These calculated values have been blurred a little, so none is exact.

Modelling Geᵢ migration in bixbyite Sc₂O₃ (neutral) with approximate hybrid DFT (HSE06), one finds that the migration energy (Em) for three-dimensional transport is about 1.5 eV.
The approximate hybrid DFT (HSE06) functional places the migration barrier Em in the [0 0 1] direction for the Al–vacancy pair moving on the Hf sublattice in monoclinic HfO₂ (-5 charge state) (remark: The guest and the vacancy have formal charges of one sign, so they may repel, and be kept together only by the definition) at 2.70 eV.
When the Se–vacancy pair moving on the S sublattice in zinc-blende ZnS (+2 charge state) is treated with approximate DFT (r2SCAN), the migration energy (Em) for three-dimensional transport is 1.96 eV.
The migration energy for two-dimensional diffusion in the (0 0 1) plane obtained with approximate DFT (r2SCAN) for Hf migration by the interstitial mechanism in WSe2 (P63/mmc, bulk 2H, charge +2, unpaired electrons: 2) (remark: r2SCAN's barrier changed by -0.15 eV from the smaller supercell to the larger, so it may not be converged in the cell's size) is about 0.9 eV.
The predicted migration energy for two-dimensional diffusion in the (1 0 0) plane for Fᵢ migration in monoclinic ZrO₂ (+1 charge state) (remark: The r2SCAN search in 96 sites also met a path whose top is at only about 1.8 eV; The lowest form's or the saddle's largest moves, in the smaller cell and then in HSE06, add up to over 0.8 Å, so HSE06's value is less sure; At the highest saddle the closed shell isn't the lowest electronic state; If the spin changes on the way, to 2 unpaired electrons, the barrier in r2SCAN could be as low as 1.91 eV), using approximate DFT (r2SCAN), is 2.5 eV.
Question: For the Se–vacancy pair moving on the As sublattice in zinc-blende AlAs (+2 charge state) (remark: The guest and the vacancy have formal charges of one sign, so they may repel, and be kept together only by the definition), what is the migration energy (Em) for three-dimensional transport in approximate hybrid DFT (HSE06)? Answer: about 2.70 eV.
Within approximate hybrid DFT (HSE06), the migration energy (Em) for three-dimensional transport for Tiᵢ migration in zinc-blende GaAs (+2 charge state, unpaired electrons: 2) comes to 1.60 eV.
For Tiᵢ migration in bulk 2H-MoS₂ (+2 charge state, unpaired electrons: 2) (remark: r2SCAN's barrier changed by -0.16 eV from the smaller supercell to the larger, so it may not be converged in the cell's size), the migration energy for two-dimensional diffusion in the (0 0 1) plane expected from approximate DFT (r2SCAN) is about 0.8 eV.
Result for Ti migration by the interstitial mechanism in SnO2 (P42/mnm, rutile, charge +3, unpaired electrons: 1) (remark: At the lowest form or the saddle a carrier is only weakly bound, and spreads over much of the supercell), approximate DFT (r2SCAN) level, migration barrier Em in the [0 0 1] direction: about 0.7 eV.
Note that the approximate DFT (r2SCAN) migration energy for two-dimensional diffusion in the (0 0 1) plane for Wᵢ migration in wurtzite AlN (+2 charge state, unpaired electrons: 2) is about 1.63 eV.
Using approximate DFT (r2SCAN), we find that the migration energy (Em) for three-dimensional transport for Feᵢ migration in garnet Y₃Al₅O₁₂ (+3 charge state, unpaired electrons: 5) is 0.8 eV.
System: the Cd–vacancy pair moving on the Zn sublattice in zinc-blende ZnS (-2 charge state); functional: approximate DFT (r2SCAN); migration energy (Em) for three-dimensional transport: 1.2 eV.
Applied to F migration by the interstitial mechanism in Mo (Im-3m, bcc), approximate DFT (r2SCAN) gives the migration energy (Em) for three-dimensional transport as about 0.11 eV.
